Estimates for ideal, clean interfaces

formula	theory	remark	work of separation [J/m²]
hexagonal Ho(0001) on top of D0a TaNi$_3$(010)	ML-predicted r²SCAN+rVV10	-	4.33
tetragonal Hf$_3$Ge$_2$(110) on top of monoclinic Ta$_6$S(001)	ML-predicted r²SCAN+rVV10	-	4.5
tetragonal PbClF(001) on top of cubic GaAs(110)	ML-predicted r²SCAN+rVV10	-	0.23
orthorhombic BaPd(111) on top of tetragonal WB(001)	ML-predicted r²SCAN+rVV10	-	2.05
cubic TiRu(100) on top of tetragonal GeO$_2$(100)	ML-predicted r²SCAN+rVV10	this method failed a lab check: work of separation	4.4
B$_{27}$-TiB(101) on top of SiO$_2$(101) (I$\bar{4}$2d)	ML-predicted r²SCAN+rVV10	this method failed a lab check: work of separation	3.04
RuO$_2$(110) (rutile structure) with a Ta(110) overlayer	ML-predicted r²SCAN+rVV10	this method has passed no lab check, and failed one on pairs that react	4.76
hcp Er(0001) on top of C15 LuIr$_2$(111)	ML-predicted r²SCAN+rVV10	-	4.39
Pnma LaRhO3(001) on R-3m Ba3Nb2O8(01-12)	ML-predicted r²SCAN+rVV10	-	1.36
B20 PdGa(110) on top of tetragonal Ni$_3$P(110)	ML-predicted r²SCAN+rVV10	-	2.55
Pm-3m RuAl(100) on P-6m2 MoC(11-20)	ML-predicted r²SCAN+rVV10	-	5.19
orthorhombic CoGe$_2$(110) on top of trigonal BaZnO$_2$(01$\bar{1}$2)	ML-predicted r²SCAN+rVV10	this method failed a lab check: work of separation	1.51